Machine-learning estimates, not calculations

Within surrogate r2SCAN+rVV10, an orthorhombic PtGe₂(110)/β-W(110) junction is found to have a work of separation of 3.7 J/m².
Within surrogate r2SCAN+rVV10, a cubic CoAl(110)/monoclinic TiS₃(001) junction (remark: this method failed a lab check: work of separation) is found to have a work of separation of 1.46 J/m².
an antifluorite K₂Te(111)/cubic BaSnO₃(110) junction was studied in surrogate r2SCAN+rVV10, where its work of separation equals 0.4 J/m².
Within surrogate r2SCAN+rVV10, a C15 HfMo₂(110)/rhombohedral Ga₂O₃(011̄2) junction (remark: this method failed a lab check: work of separation) is found to have a work of separation of 3.2 J/m².
Within surrogate r2SCAN+rVV10, a monoclinic ZnAs₂(100)/cubic Cu₃NbSe₄(100) junction is found to have a work of separation of 0.65 J/m².
Within surrogate r2SCAN+rVV10, a hexagonal LaSeF(0001)/hexagonal Li₃P(0001) junction is found to have a work of separation of 1.16 J/m².
a rhombohedral LaCuO₂(011̄2)/tetragonal BiOCl(001) junction was studied in surrogate r2SCAN+rVV10, where its work of separation equals 0.49 J/m².
an orthorhombic RuGa₂(010)/hexagonal AlN(112̄0) junction was studied in surrogate r2SCAN+rVV10, where its work of separation equals 1.81 J/m².